Surrogate-model predictions

Formula; Space group; Case; Method; Result
2H-WS2; P63/mmc; Si on W's site next to Si on W's site; ML-predicted HSE06; binding energy for Si_W⁻ + Si_W⁰ ⇌ (Si_W–Si_W)⁻ (positive if bound) 0.39 eV
ZnO (zinc monoxide); -; Nb dopant on a Zn site adjacent to the Zn self-interstitial (Nb_Zn–Znᵢ); estimated HSE06; binding energy for Nb_Zn⁺ + Znᵢ²⁺ + e⁻ ⇌ (Nb_Zn–Znᵢ)²⁺ (positive if bound) -0.12 eV
ZnTe (zinc telluride); -; Se dopant on a Te site adjacent to a Se dopant on a Te site (Se_Te–Se_Te); ML-HSE06; binding energy for EF at the VBM (positive if bound) 0.06 eV
diamond cubic Si; Fd-3m; Pt on Si's site next to interstitial Mn; ML-estimated HSE06; binding energy for EF at the VBM (positive if bound) 0.46 eV
α-quartz silicon(IV) oxide; P3₂21, no. 154; Cd dopant on a Si site adjacent to K in an interstitial position (Cd_Si–Kᵢ); ML-HSE06; binding energy for EF at the CBM (positive if bound) 0.18 eV
2H-tungsten(IV) selenide; P6₃/mmc, no. 194; In dopant on a W site adjacent to a N dopant on a Se site (In_W–N_Se); ML-HSE06; binding energy for EF at midgap (positive if bound) -0.19 eV
4H-SiC; P63mc; Sc on C's site next to vanadium (V, which isn't a vacancy) on Si's site; ML-predicted HSE06; binding energy for neutral defects (positive if bound) 1.61 eV
alpha-quartz germanium(IV) oxide; -; Mg dopant on a Ge site adjacent to Cl in an interstitial position (Mg_Ge–Clᵢ); estimated HSE06; binding energy for EF at the CBM (positive if bound) -0.31 eV
GaN (gallium mononitride); -; Nb dopant on a Ga site adjacent to a P dopant on a N site (Nb_Ga–P_N); ML-estimated HSE06; binding energy for Nb_Ga⁺ + P_N⁰ ⇌ (Nb_Ga–P_N)⁺ (positive if bound) 0.24 eV
hexagonal lanthanum sesquioxide; P3̄m1, no. 164; Si dopant on a La site adjacent to C in an interstitial position (Si_La–Cᵢ); ML-HSE06; binding energy for neutral defects (positive if bound) 2.73 eV
cubic diamond (carbon); -; vacancy adjacent to vanadium in an interstitial position; estimated HSE06; binding energy for neutral defects (positive if bound) 9.03 eV
HfO₂ (hafnium(IV) oxide); Pca2₁, no. 29; Be in an interstitial position adjacent to N in an interstitial position (Beᵢ–Nᵢ); ML-predicted HSE06; binding energy for Beᵢ²⁺ + Nᵢ²⁺ ⇌ (Beᵢ–Nᵢ)⁴⁺ (positive if bound) -0.43 eV
diamond-cubic Ge; Fd-3m; F on Ge's site next to interstitial Cr; ML-predicted HSE06; binding energy for F_Ge⁻ + Crᵢ⁺ ⇌ (F_Ge–Crᵢ)⁰ (positive if bound) 1.91 eV
beta-Ga2O3; C2/m; Si on Ga's site next to Y on Ga's site; estimated HSE06; binding energy for neutral defects (positive if bound) 0.1 eV
Si2N2O; Cmc21; As on O's site next to N on O's site; ML-estimated HSE06; binding energy for As_O⁰ + N_O⁰ ⇌ (As_O–N_O)⁰ (positive if bound) 0.89 eV
c-boron nitride; -; Ba dopant on a B site adjacent to a Sr dopant on a B site (Ba_B–Sr_B); ML-estimated HSE06; binding energy for Ba_B⁰ + Sr_B⁻ ⇌ (Ba_B–Sr_B)⁻ (positive if bound) 1.26 eV
MgO (magnesium monoxide); -; Se dopant on an O site adjacent to Ni in an interstitial position (Se_O–Niᵢ); ML-HSE06; binding energy for EF at the VBM (positive if bound) -1.45 eV
monoclinic zirconium(IV) oxide; P2₁/c, no. 14; Ga dopant on an O site adjacent to a N dopant on an O site (Ga_O–N_O); ML-HSE06; binding energy for Ga_O⁻ + N_O⁻ ⇌ (Ga_O–N_O)²⁻ (positive if bound) 0.32 eV
AlN (aluminium nitride); -; O dopant on a N site adjacent to a Sn dopant on an Al site (O_N–Sn_Al); ML-estimated HSE06; binding energy for EF at the VBM (positive if bound) -0.88 eV
cubic yttrium sesquioxide; -; Al dopant on an Y site adjacent to Fe in an interstitial position (Al_Y–Feᵢ); ML-estimated HSE06; binding energy for neutral defects (positive if bound) 0.62 eV
rutile TiO2; P42/mnm; Sr on Ti's site next to W on Ti's site; ML-predicted HSE06; binding energy for EF at midgap (positive if bound) 0.34 eV
cubic diindium trioxide; -; Al dopant on an In site adjacent to Cu in an interstitial position (Al_In–Cuᵢ); estimated HSE06; binding energy for Al_In⁺ + Cuᵢ²⁺ ⇌ (Al_In–Cuᵢ)³⁺ (positive if bound) 0.34 eV
HfSiO₄ (hafnium(IV) silicate); I4₁/amd, no. 141; Se dopant on an O site adjacent to K in an interstitial position (Se_O–Kᵢ); ML-HSE06; binding energy for Se_O³⁺ + Kᵢ⁺ ⇌ (Se_O–Kᵢ)⁴⁺ (positive if bound) -0.62 eV
zinc-blende CdTe; F-43m; La on Cd's site next to interstitial Cu; ML-predicted HSE06; binding energy for La_Cd⁺ + Cuᵢ⁺ ⇌ (La_Cd–Cuᵢ)²⁺ (positive if bound) -0.2 eV